Estimated by a model fitted to DFT

According to ML-r2SCAN+rVV10, Mn5Si3-type Ti5Si3 (0001) covered by γ-Ni (111) has a work of separation of 4.41 J/m^2.

At the ML-r2SCAN+rVV10 level, α-Ga (111) covered by cubic RuAl (100) shows a work of separation of 5.26 J/m^2.

According to ML-r2SCAN+rVV10, hexagonal CuScO2 (11-20) covered by cubic perovskite KTaO3 (110) has a work of separation of 1.32 J/m^2.

According to ML-r2SCAN+rVV10, R-3m Pt3Te4(0001) on Fm-3m Pt(111) has a work of separation of 1.98 J/m^2.

At the ML-r2SCAN+rVV10 level, cubic LaCd (110) covered by orthorhombic SrSn (111) shows a work of separation of 1.47 J/m^2.

According to ML-r2SCAN+rVV10, rosiaite-type PbSb2O6 (11-20) covered by tetragonal CoPt (001) (remark: this method failed a lab check: work of separation) has a work of separation of 2.47 J/m^2.

According to ML-r2SCAN+rVV10, P2/c ScTaO4(110) on Fm-3m PbF2(110) has a work of separation of 0.75 J/m^2.

According to ML-r2SCAN+rVV10, cubic AgCl (100) covered by tetragonal Cu2ZnGeSe4 (001) has a work of separation of 0.67 J/m^2.

At the ML-r2SCAN+rVV10 level, Fm-3m ZrB12(100) on Fddd RuAl2(101) (remark: this method failed a lab check: work of separation) shows a work of separation of 3.47 J/m^2.

At the ML-r2SCAN+rVV10 level, Fm-3m PbS(111) on P63mc CdSe(0001)A shows a work of separation of 0.52 J/m^2.

At the ML-r2SCAN+rVV10 level, cubic ZrRu (110) covered by monoclinic TaTe2 (20-1) shows a work of separation of 1.85 J/m^2.

At the ML-r2SCAN+rVV10 level, trirutile MgSb2O6 (101) covered by D0a Cu3Al (100) (remark: this method failed a lab check: work of separation) shows a work of separation of 1.76 J/m^2.